Approximate values: calculated results with some random noise added.

Note that the approximate r2SCAN meta-GGA highest saddle-point energy for solute jumps for diffusion of O-site C via O vacancies in zircon-type ZrSiO4 (doubly negative) is 3.64 eV.
Property: highest saddle-point energy for solute jumps; system: Cr migration by the vacancy mechanism in W (Im-3m, bcc, on W's site, paired with a vacancy of W) (remark: The final single points moved r2SCAN's barrier by +0.25 eV, so it depends on the k-points, or on which electronic state a run finds); approximate r2SCAN meta-GGA value: 1.47 eV.
As for diffusion of O-site N via O vacancies in rutile GeO2 (singly positive), the highest saddle-point energy for solute jumps with approximate r2SCAN meta-GGA comes out at 2.8 eV.
As for Al migration by the vacancy mechanism in GaSb (F-43m, zinc-blende, on Ga's site, paired with a vacancy of Ga, charge -3), the highest saddle-point energy for solute jumps with approximate HSE06 hybrid DFT comes out at about 1.73 eV.
Checked the approximate r2SCAN meta-GGA highest saddle-point energy for solute jumps for diffusion of Si-site Ga via Si vacancies in diamond-cubic Si (singly negative, unpaired electrons: 2) and got 0.4 eV.
For In migration by the vacancy mechanism in ZnS (F-43m, zinc-blende, on Zn's site, paired with a vacancy of Zn, charge -1), we find the approximate HSE06 hybrid DFT highest saddle-point energy for solute jumps to be about 1.02 eV.
The predicted highest saddle-point energy for solute jumps for diffusion of Ga-site Hf via Ga vacancies in wurtzite GaN (doubly negative), using approximate r2SCAN meta-GGA, is 2.19 eV.
For the highest saddle-point energy for solute jumps for Sc migration by the vacancy mechanism in Al2O3 (C2/m, θ-phase, on Al's site, paired with a vacancy of Al, charge -3), the approximate r2SCAN meta-GGA value is about 2.03 eV.
Within the approximate r2SCAN meta-GGA approximation, the highest saddle-point energy for solute jumps for diffusion of Ag-site Si via Ag vacancies in fcc Ag takes the value about 0.6 eV.
When diffusion of Zn-site Al via Zn vacancies in zinc-blende ZnSe (singly negative) is treated with approximate HSE06 hybrid DFT, the highest saddle-point energy for solute jumps is about 1.6 eV.
The approximate r2SCAN meta-GGA prediction for the highest saddle-point energy for solute jumps of diffusion of N-site C via N vacancies in β-Si3N4 (net charge 0) (remark: In r2SCAN a form with the empty site further from the guest, or the host further rearranged, lies up to 0.4 eV below the lowest compact form; The program warned of excitonic_instability at the lowest form or on the highest hop, so an electronic state may not be the lowest; At the highest saddle the closed shell isn't the lowest electronic state) is about 5.02 eV.
Turning to F migration by the vacancy mechanism in In2O3 (Ia-3, bixbyite, on O's site, paired with a vacancy of O, charge +3) (remark: The guest and the vacancy have formal charges of one sign, so they may repel, and be kept together only by the definition), the approximate HSE06 hybrid DFT highest saddle-point energy for solute jumps amounts to about 0.9 eV.
For reference, the approximate r2SCAN meta-GGA highest saddle-point energy for solute jumps for diffusion of Ni-site Zr via Ni vacancies in fcc Ni is 0.6 eV.
For the highest saddle-point energy for solute jumps of diffusion of Mg-site Ca via Mg vacancies in rock-salt MgO (doubly negative), approximate r2SCAN meta-GGA yields about 1.6 eV.
The value we adopt for the approximate HSE06 hybrid DFT highest saddle-point energy for solute jumps of diffusion of O-site Cl via O vacancies in wurtzite BeO (singly positive) (remark: At the highest saddle the closed shell isn't the lowest electronic state) is 5.8 eV.
If approximate HSE06 hybrid DFT is used for diffusion of Se-site O via Se vacancies in bulk 2H-WSe2 (net charge 0), the resulting highest saddle-point energy for solute jumps is 3.10 eV.
We consider diffusion of Ti-site Mg via Ti vacancies in anatase TiO2 (net charge -6) (remark: The guest and the vacancy have formal charges of one sign, so they may repel, and be kept together only by the definition), for which the approximate r2SCAN meta-GGA highest saddle-point energy for solute jumps is about 2.15 eV.
